amorphous Hf88Se12 oxide; ML-r²SCAN+rVV10 (remark: a learned potential made the glass); gravimetric density 8.84 g/cm³
Ge₂₆Ga₁₀Si₁₂Ta₅₂ glass; ML-r²SCAN+rVV10 (remark: a learned potential made the glass); gravimetric density 12.08 g/cm³
amorphous Ge₂₀Ag₆₄Te₁₆; ML-r²SCAN+rVV10 (remark: a learned potential made the glass); gravimetric density 8.25 g/cm³
Fe₈₄Ga₃La₈Si₅ glass; ML-r²SCAN (remark: a learned potential made the glass); gravimetric density 7.20 g/cm³
amorphous Al₀.₈₃Si₀.₁₇O₀.₉₆₅N₀.₄₁₃; ML-r²SCAN+rVV10 (remark: a learned potential made the glass); gravimetric density 3.07 g/cm³
amorphous Ge42Sn5Se53; ML-r²SCAN+rVV10 (remark: a learned potential made the glass); gravimetric density 4.82 g/cm³
amorphous 93ZrO₂–7TiO₂ (mol%); ML-r²SCAN+rVV10 (remark: a learned potential made the glass); gravimetric density 5.43 g/cm³
amorphous Sb₄₂Ge₂₂S₃₆; ML-r²SCAN+rVV10 (remark: a learned potential made the glass); gravimetric density 4.69 g/cm³
amorphous Ge₂₀Ga₂₇Te₃₆As₁₇; ML-r²SCAN+rVV10 (remark: a learned potential made the glass); gravimetric density 5.31 g/cm³
amorphous Ge24Ti28As9Se39; ML-r²SCAN+rVV10 (remark: a learned potential made the glass); gravimetric density 4.78 g/cm³
amorphous Ta67Bi14Ti12B7 oxide; ML-r²SCAN+rVV10 (remark: a learned potential made the glass); gravimetric density 7.16 g/cm³
amorphous 78.9SiO₂–11.1Ga₂O₃–10ZnO (mol%); ML-r²SCAN+rVV10 (remark: a learned potential made the glass); gravimetric density 2.80 g/cm³
amorphous W48Ga28Zn24 oxide; ML-r²SCAN+rVV10 (remark: a learned potential made the glass); gravimetric density 5.55 g/cm³
amorphous 60.7SnO₂–19In₂O₃–20.2WO₃ (mol%); ML-r²SCAN+rVV10 (remark: a learned potential made the glass); gravimetric density 6.75 g/cm³
amorphous Ge₄₀Sn₂₉In₁₈Se₁₃; ML-r²SCAN+rVV10 (remark: a learned potential made the glass); gravimetric density 5.86 g/cm³
amorphous Nb67La25Zr8 oxide; ML-r²SCAN+rVV10 (remark: a learned potential made the glass); gravimetric density 5.07 g/cm³
amorphous 77Y₂O₃–23TiO₂ (mol%); ML-r²SCAN+rVV10 (remark: a learned potential made the glass); gravimetric density 5.00 g/cm³
amorphous 68.1Bi₂O₃–31.9BaO (mol%); ML-r²SCAN+rVV10 (remark: a learned potential made the glass); gravimetric density 7.53 g/cm³
amorphous 50ZnO–40SiO₂–10CaO (mol%); ML-r²SCAN+rVV10 (remark: a learned potential made the glass); gravimetric density 3.78 g/cm³
amorphous B₃₉S₃₂Si₂₉; ML-r²SCAN+rVV10 (remark: a learned potential made the glass); gravimetric density 2.96 g/cm³
amorphous 33.3Ta₂O₅–44SiO₂–22.7BaO (mol%); ML-r²SCAN+rVV10 (remark: a learned potential made the glass); gravimetric density 5.69 g/cm³
amorphous Si₀.₄₇Al₀.₃₉Ca₀.₁₄O₁.₄₂₇N₀.₁₅₉; ML-r²SCAN+rVV10 (remark: a learned potential made the glass); gravimetric density 2.73 g/cm³
amorphous Si94La6 oxynitride with 53% N; ML-r²SCAN+rVV10 (remark: a learned potential made the glass); gravimetric density 3.05 g/cm³
amorphous 97.4ZrO₂–2.6La₂O₃ (mol%); ML-r²SCAN+rVV10 (remark: a learned potential made the glass); gravimetric density 5.57 g/cm³